{"compound": "germanium difluoride (100) (P2₁2₁2₁) on top of AlInAs₂(100) (P-4m2) [zincblende (110)]", "method": "ML-r2SCAN+rVV10 with HSE06 band edges", "band offset VBM(GeF₂) − VBM(AlInAs₂) [eV]": -2.06}